Estimated by a model fitted to DFT

Calculations on hexagonal NbSe2(0001) on top of trigonal Te(10-10) with ML-r2SCAN+rVV10 (remark: this method failed a lab check: work of separation) yield a work per unit area to separate the interface into two free surfaces of 0.35 J/m².
Calculations on orthorhombic Pd7Se4(100) on top of tetragonal ZrO2(001) with ML-r2SCAN+rVV10 (remark: this method failed a lab check: work of separation) yield a work per unit area to separate the interface into two free surfaces of 1.06 J/m².
Calculations on Li2O(110) with a Rh(111) overlayer with ML-r2SCAN+rVV10 (remark: this method failed a lab check: a work of adhesion's change between two substrates) yield a reversible work per unit area to separate the interface into two free surfaces of 1.51 J/m².
Calculations on hexagonal Tc(10-10) on top of C15 YRh2(100) with ML-r2SCAN+rVV10 yield a work per unit area to separate the interface into two free surfaces of 3.76 J/m².
With ML-r2SCAN+rVV10, we obtain for KBr(110) with a Cu(111) overlayer (remark: this method failed a lab check: a work of adhesion's change between two substrates) a reversible work per unit area to separate the interface into two free surfaces of 0.44 J/m².
Calculations on cubic ZrC(100) on top of monoclinic TaS3(10-2) with ML-r2SCAN+rVV10 yield a work per unit area to separate the interface into two free surfaces of 1.02 J/m².
Calculations on β-W(100) on top of cubic LuRh2(100) with ML-r2SCAN+rVV10 yield a work per unit area to separate the interface into two free surfaces of 5.93 J/m².
With ML-r2SCAN+rVV10, we obtain for hexagonal Sr(10-10) on top of monoclinic Ir4Si5(001) a work per unit area to separate the interface into two free surfaces of 2.22 J/m².
With ML-r2SCAN+rVV10, we obtain for fcc Cu(110) on top of zircon-type GdVO4(110) (remark: this method failed a lab check: work of separation) a work per unit area to separate the interface into two free surfaces of 0.99 J/m².
Calculations on R-3m Sr2NBr(10-14) on Pnma LaLuO3(100) with ML-r2SCAN+rVV10 yield a work per unit area to separate the interface into two free surfaces of 0.85 J/m².
With ML-r2SCAN+rVV10, we obtain for Hf-ended SrHfO3(101) with a Ce(001) overlayer (remark: this method failed a lab check: a work of adhesion's change between two substrates) a reversible work per unit area to separate the interface into two free surfaces of 1.79 J/m².
Calculations on Li2CO3(001) with a Pd(111) overlayer with ML-r2SCAN+rVV10 (remark: this method failed a lab check: a work of adhesion's change between two substrates) yield a reversible work per unit area to separate the interface into two free surfaces of 0.56 J/m².